Rough figures, taken from calculations and perturbed at random

HfZrO4 (Pc), extra, interstitial O atom beside W on the Hf site, an ordered alloy; approximate HSE06; energy of the -1/-2 transition above the valence band top: 3.57 eV
4H-SiC, As_Si-S_C complex; approximate HSE06; ε(+2/+1) above the valence band maximum: 1.96 eV
HfO2 (Pca21), first-neighbour pair formed by substitutional Si on the Hf site and the Sc_Hf substitutional defect; approximate HSE06 (remark: the host may rearrange around Sc_Hf–Si_Hf(+1); the host may rearrange around Sc_Hf–Si_Hf(+2)); ε(+2/+1) referenced to the valence band edge: 0.57 eV